| formula | space group | method | estimated band-gap energy [eV] |
|---|---|---|---|
| F<sub>12</sub>GeKMg<sub>4</sub> | P2<sub>1</sub>2<sub>1</sub>2 | ML-DFT (PBEsol) | 1.59 |